Crystal  Space group  System  Method  Result
IrTiZr$_2$N  P4/mmm, no. 123  -  ML-r²SCAN  largest on-site spin moment (sphere-integrated) 0.26 μB
ordered BeAs$_{0.5}$P$_{0.5}$  P2$_1$/c, no. 14  -  ML-HSE  average volume per atom 15.4 Å3/atom
Sc$_4$AsS$_3$  I4/mmm, no. 139  -  ML-r²SCAN  Poisson's ratio 0.241
BeHoKF$_6$  P2$_1$/m, no. 11  temperature: 300 K  ML-r²SCAN  phononic part of the thermal conductivity 1.39 W/(m·K)
Br$_3$CrS$_3$  R32, no. 155  -  ML-r²SCAN  largest piezoelectric shear constant d 4.4 pC/N
Li4PaCo4Sb3O16  Imma  -  ML-r2SCAN+U shifted to the HSE06 gap  threshold energy for direct absorption of 1 per micrometer 3.77 eV
Ni$_2$BaB$_4$Te$_3$Se$_6$  Cm, no. 8  -  ML-r²SCAN  single-crystal elastic constant C66 23.1 GPa
Ca3Pt2Zr3  Cmcm  -  ML-r²SCAN  CIE L* 77.6